Machine-learning estimates, not calculations

Ag(110) (Fm3̄m)/CoSi(110) (P2₁3) junction | surrogate r2SCAN+rVV10 | work of interfacial separation 2.09 J/m^2
Fd-3m LuIr2(111) on P6/mmm ScB2(10-11) | surrogate r2SCAN+rVV10 | work of interfacial separation 4.27 J/m^2
YSi₂(101̄1) (P6/mmm)/Ir₃Si(001) (I4/mcm) junction | surrogate r2SCAN+rVV10 | work of interfacial separation 4.42 J/m^2
Fm-3m Na2O(111) on Immm CsO(010) | surrogate r2SCAN+rVV10 | work of interfacial separation 0.3 J/m^2
TaN(100) (Fm3̄m)/NiSb₂(010) (Pnnm) junction | surrogate r2SCAN+rVV10 | work of interfacial separation 1.5 J/m^2
I-42d SiO2(001) on Fdd2 Ag2O3(010) | surrogate r2SCAN+rVV10 | work of interfacial separation 1.98 J/m^2
BaTiO₃(100) (P4mm)/ThS₂(100) (Pnma) junction | surrogate r2SCAN+rVV10 | work of interfacial separation 0.57 J/m^2
Sb(0001) (R3̄m)/Co₂MnSn(111) (Fm3̄m) junction | surrogate r2SCAN+rVV10 | work of interfacial separation 2.25 J/m^2
I4/mcm Zr2Ni(101) on R-3m MgCN2(01-12) | surrogate r2SCAN+rVV10 (remark: this method failed a lab check: work of separation) | work of interfacial separation 1.08 J/m^2
Fm-3m LaS(100) on P-3m1 Ba5Nb4O15(0001) | surrogate r2SCAN+rVV10 (remark: this method failed a lab check: work of separation) | work of interfacial separation 1.01 J/m^2
Mg(0001) (P6₃/mmc)/HfB₂(0001) (P6/mmm) junction | surrogate r2SCAN+rVV10 | work of interfacial separation 4.03 J/m^2
Pm-3m ScAl3(111) on Pmmn Cu3Al(001) | surrogate r2SCAN+rVV10 | work of interfacial separation 2.81 J/m^2
BaMoO₃(100) (Pm3̄m)/InP(110) (F4̄3m) junction | surrogate r2SCAN+rVV10 (remark: this method failed a lab check: work of separation) | work of interfacial separation 1.05 J/m^2
P6/mmm NbB2(10-11) on I4/mmm Cs2HgO2(101) | surrogate r2SCAN+rVV10 (remark: this method failed a lab check: work of separation) | work of interfacial separation 0.42 J/m^2
FePt(101) (P4/mmm)/Pt₂Si₃(0001) (P6₃/mmc) junction | surrogate r2SCAN+rVV10 | work of interfacial separation 3.02 J/m^2
ZrRh₃(100) (Pm3̄m)/PdAs₂(100) (Pa3̄) junction | surrogate r2SCAN+rVV10 | work of interfacial separation 3.34 J/m^2
Fm-3m Cu(110) on Pnma Pd3B(010) | surrogate r2SCAN+rVV10 | work of interfacial separation 3.13 J/m^2
Mo₂C(101) (Pbcn)/Zr₅Te₆(101̄0) (P3̄m1) junction | surrogate r2SCAN+rVV10 | work of interfacial separation 2.72 J/m^2
Ti₂C(110) (Fd3̄m)/Cu₂GeTe₃(010) (Imm2) junction | surrogate r2SCAN+rVV10 | work of interfacial separation 3.23 J/m^2
P42/mnm IrO2(110) on R-3m Tl2O(0001) | surrogate r2SCAN+rVV10 (remark: this method failed a lab check: work of separation) | work of interfacial separation 1.04 J/m^2
ZrMo₂(110) (Fd3̄m)/YZn(100) (Pm3̄m) junction | surrogate r2SCAN+rVV10 | work of interfacial separation 3.5 J/m^2
La₂BiO₂(103) (I4/mmm)/RbN₃(101) (I4/mcm) junction | surrogate r2SCAN+rVV10 (remark: this method failed a lab check: work of separation) | work of interfacial separation 0.71 J/m^2
NiAl(110) coating on calcite-type CaCO₃(101̄4) | surrogate r2SCAN+rVV10 (remark: this method failed a lab check: a work of adhesion's change between two substrates) | work of separation (WoS) 0.64 J/m^2
BaMoO₃(111) (Pm3̄m)/NdB₆(111) (Pm3̄m) junction | surrogate r2SCAN+rVV10 | work of interfacial separation 2.76 J/m^2
VB(111) (Cmcm)/NdOBr(001) (P4/nmm) junction | surrogate r2SCAN+rVV10 (remark: this method failed a lab check: work of separation) | work of interfacial separation 0.41 J/m^2
ThO₂(111) (Fm3̄m)/TlErS₂(0001) (R3̄m) junction | surrogate r2SCAN+rVV10 | work of interfacial separation 0.3 J/m^2
Fm-3m ThO2(110) on I-42d CuAlS2(101) | surrogate r2SCAN+rVV10 | work of interfacial separation 1.14 J/m^2
Sb₂Se₃(100) (Pnma)/BeTe(110) (F4̄3m) junction | surrogate r2SCAN+rVV10 | work of interfacial separation 0.28 J/m^2
ZrTe₃(001) (P2₁/m)/InP(110) (F4̄3m) junction | surrogate r2SCAN+rVV10 (remark: this method failed a lab check: work of separation) | work of interfacial separation 0.45 J/m^2
Na₂PtO₂(011) (Immm)/BAsO₄(100) (I4̄) junction | surrogate r2SCAN+rVV10 | work of interfacial separation 0.72 J/m^2
SrMg(111) (Pm3̄m)/CdCl₂(0001) (R3̄m) junction | surrogate r2SCAN+rVV10 (remark: this method failed a lab check: work of separation) | work of interfacial separation 0.49 J/m^2
RuO₂(100) (P4₂/mnm)/Ru₅Si₃(100) (Pbam) junction | surrogate r2SCAN+rVV10 | work of interfacial separation 2.82 J/m^2